At the ML-r2SCAN+rVV10 level, K$_{3}$Ca$_{2}$Br$_{2}$Cl$_{5}$ (space group P2$_{1}$2$_{1}$2, no. 18) shows an effective mass of holes of 6.7 mₑ.
According to ML-r²SCAN, Sc$_{9}$Si$_{3}$N$_{2}$ (space group P$\bar{3}$m1, no. 164) has a heat of formation of -1.02 eV per atom.
At the ML-r²SCAN level, Co3ZnAl4Si2 (space group P4mm) shows a compression modulus of 150 GPa.
At the ML-r2SCAN+rVV10 with HSE06 band edges level, Cmc21 Si2N2O(110) on P21/m V2O5(001) shows a valence band offset ΔE$_{v}$ (positive if lower in V$_{2}$O$_{5}$) of 1.57 eV.
According to ML-r2SCAN+rVV10 with HSE06 band edges, the Pt (110) (Fm$\bar{3}$m)/MgS (110) (F$\bar{4}$3m) interface (remark: this method failed a lab check) has a Schottky barrier Φ$_{n}$ of 2.11 eV.
According to ML-r²SCAN, AgZn$_{2}$Al (space group R3m, no. 160) has a modulus of elasticity in shear of 28.3 GPa.
At the ML-r2SCAN+rVV10 level, the (110) surface of La3AsTe3 (space group I4132) shows an E$_{surf}$ of 0.70 J/m².
At the ML-r2SCAN+rVV10 with HSE06 band edges level, the Co (0001)/YTaO$_{4}$ ($\bar{1}$11) interface shows a Schottky barrier Φ$_{n}$ of 1.86 eV.